{"compound": "RhLa3Sr", "space_group": "No. 194", "method": "ML-r2SCAN meta-GGA", "interband imaginary permittivity ε″ at 1.5 eV": 21}
{"compound": "Zn8MgSc3", "space_group": "No. 156", "method": "ML-r2SCAN meta-GGA", "interband imaginary permittivity ε″ at 1.5 eV": 28}
{"compound": "Al2YRaP2", "space_group": "No. 164", "method": "ML-r2SCAN meta-GGA", "interband imaginary permittivity ε″ at 1.5 eV": 10}
{"compound": "Mn2TaGe2", "space_group": "No. 139", "method": "ML-r2SCAN meta-GGA", "interband imaginary permittivity ε″ at 1.5 eV": 25}
{"compound": "ZrSc5As6", "space_group": "No. 12", "method": "ML-r2SCAN meta-GGA", "interband imaginary permittivity ε″ at 1.5 eV": 12}
{"compound": "Co2Ni7Si", "space_group": "No. 115", "method": "ML-r2SCAN meta-GGA", "interband imaginary permittivity ε″ at 1.5 eV": 32}
{"compound": "BaY2Al5", "space_group": "Immm", "method": "ML-r2SCAN meta-GGA", "interband imaginary permittivity ε″ at 1.5 eV": 23}
{"compound": "Ca2MgCu4In3", "space_group": "P-4m2", "method": "ML-r2SCAN meta-GGA", "interband imaginary permittivity ε″ at 1.5 eV": 15}
{"compound": "Pd2Ni2Zr", "space_group": "No. 129", "method": "ML-r2SCAN meta-GGA", "interband imaginary permittivity ε″ at 1.5 eV": 35}
{"compound": "ScTiIrZn", "space_group": "I4/mmm", "method": "ML-r2SCAN meta-GGA", "interband imaginary permittivity ε″ at 1.5 eV": 30}
{"compound": "Mg2Rh2Zn", "space_group": "P4/mbm", "method": "ML-r2SCAN meta-GGA", "interband imaginary permittivity ε″ at 1.5 eV": 21}
{"compound": "Mo4WSc", "space_group": "No. 216", "method": "ML-r2SCAN meta-GGA", "interband imaginary permittivity ε″ at 1.5 eV": 44}
{"compound": "TiNi3Te8", "space_group": "No. 166", "method": "ML-r2SCAN+rVV10", "interband imaginary permittivity ε″ at 1.5 eV": 20}
{"compound": "Pd2InMg15DyLa3", "space_group": "No. 123", "method": "ML-r2SCAN meta-GGA", "interband imaginary permittivity ε″ at 1.5 eV": 26}
{"compound": "Sn3Ag3Ta4", "space_group": "No. 156", "method": "ML-r2SCAN meta-GGA", "interband imaginary permittivity ε″ at 1.5 eV": 26}
{"compound": "AlPt4PdMg2", "space_group": "No. 166", "method": "ML-r2SCAN meta-GGA", "interband imaginary permittivity ε″ at 1.5 eV": 24}